Provenance: each value below was estimated by a machine-learned model emulating the named method, and none was calculated or measured. Some random noise has been added.

ML-estimated r2SCAN puts the dopant segregation energy (positive if the dopant prefers the semiconductor interior to every interface site) for substitutional Te on the Si site at the boundary between Si(001) and a film of YGe (CrB type) (remark: an idealized interface) at -2.91 eV.
This section concerns an extra Fe atom between lattice sites where La (fcc) meets Si(001) (remark: an idealized interface), whose segregation energy (minimum dopant energy over interface sites minus its energy within the semiconductor) in ML-estimated r2SCAN is -1.9 eV.
The ML-estimated r2SCAN number for the segregation energy (final minus initial energy as the dopant leaves the semiconductor interior for the best interface site) of a single Mg atom replacing Si where Hf5Si3 (Mn5Si3 type) meets SiGe(110) (remark: an idealized interface) is -1.76 eV.
System: S at an interstitial site at the amorphous CaO/Si(001) interface (remark: an idealized interface; a learned potential made the glass); functional: ML-estimated r2SCAN; interface segregation energy (lowest-energy interface site minus semiconductor bulk site): -2.12 eV.
If ML-estimated r2SCAN is used for the N interstitial at the interface of WGe2 (MoSi2 type) on Si(001) (remark: an idealized interface), the resulting interface segregation energy (referenced to the dopant inside the semiconductor, negative if the best interface site attracts it) is about -1.18 eV.
This section concerns Zr5Ge3 on Si(001) with interstitial B at the interface (remark: an idealized interface), whose solute segregation energy (energy with the dopant at its preferred interface site less that with it in the semiconductor) in ML-estimated r2SCAN is about -4.0 eV.
For the dopant segregation energy for P substituting for Ge at the junction of HfSi2 (C49) and Ge(110) (remark: an idealized interface), the ML-estimated r2SCAN value is -1.4 eV.
For an interstitial Fe atom placed at the HfN-on-Si(001) interface (remark: an idealized interface), we find the ML-estimated r2SCAN best-site segregation energy (interface minus semiconductor interior) to be -2.2 eV.
Evaluating the dopant segregation energy (positive if the dopant prefers the semiconductor interior to every interface site) for S substituting for Si at the interface of YGe on Si(111) (remark: an idealized interface) with ML-estimated r2SCAN gives -1.83 eV.
Modelling one Te atom in place of a host Si atom placed at the TaGe2-on-Si(110) interface (remark: an idealized interface) with ML-estimated r2SCAN, one finds that the segregation energy (energy change on moving the dopant from inside the semiconductor to its most stable interface site) is -1.93 eV.
System: substitutional Se at the interface of Sr on SiGe(001) (remark: an idealized interface); functional: ML-estimated r2SCAN; energy of segregation (dopant at the optimal interface site minus dopant in the semiconductor): -3.39 eV.
Using ML-estimated r2SCAN, we find that the segregation energy for Al at a site normally held by Si at the boundary between SiGe(001) and a film of amorphous SrO (remark: an idealized interface; a learned potential made the glass) is -0.2 eV.
